Learned estimates of DFT results for materials that may not exist (not first-principles results)

Compound; Symmetry; Method; Interband ε2 (1 eV)
Ag1 Pd4 Si8; Pmm2; ML-r²SCAN; 29.7
Nb4 W3; R-3m; ML-r²SCAN; 24.5
P1 Sb3 Si1 Ta3 Zr2; Cmmm; ML-r²SCAN; 27.1
Ba3 In8 Pd3; Immm; ML-r²SCAN; 33.1
Hf5 Sc6 Zr1; Immm; ML-r²SCAN; 31.5
In1 Pt1 W2; P4/mmm; ML-r²SCAN; 28.0
Ga1 Rh3 Y2; R-3m; ML-r²SCAN; 35.2
Al2 Pd4 Ru2 Sn1 Zn2; P-3m1; ML-r²SCAN; 27.3
Ca3 Ga3 Sc1; Cmcm; ML-r²SCAN; 30.2
Ba2 In1 Pd3; R-3m; ML-r²SCAN; 26.1
Ge1 Hf8 Pd3 V12; P-3m1; ML-r²SCAN; 50.3
Mg2 Sr1 Zn3; R-3m; ML-r²SCAN; 46.4
Bi2 P2 Pt7 Tm1; I4/mmm; ML-r²SCAN; 36.7
Dy1 Ge2 Rh1; Immm; ML-r²SCAN; 25.7
Ga7 Rb2 Te1; R-3m; ML-r²SCAN+rVV10; 11.9
Sr3Au2Sn2; C2/m; ML-r²SCAN; 15.3
N7 Sn6 Ti20 Zr1; Immm; ML-r²SCAN; 34.7
La8GeBiTe2As3Se; P31m; ML-r²SCAN+rVV10; 4.55
Cd1 Ir4 V3; I4/mmm; ML-r²SCAN; 44.7
Au4 Ca1 Nb1; Cmmm; ML-r²SCAN; 24.0
Fe1 Mn1 Ni2; P4/mmm; ML-r²SCAN; 21.8
Au2 O1 S1 Y4; P2/m; ML-r²SCAN; 24.7
TaNb2V3Zn12; F-43m; ML-r²SCAN; 38.1
P1 Pt2 Rh2; Ccc2; ML-r²SCAN; 52.9